ML-r2SCAN gives La3Fe15Bi2 in C2/m, no. 12 a modulus of elasticity in shear of 36.5 GPa.
ML-r2SCAN gives Mn2Rh in Pnma a modulus of elasticity in shear of 70 GPa.
ML-r2SCAN gives Cu3B(PO4)4 in Pm, no. 6 a modulus of elasticity in shear of 39.6 GPa.
ML-r2SCAN gives Li7AlNb2O10 in P-1, no. 2 a modulus of elasticity in shear of 74 GPa.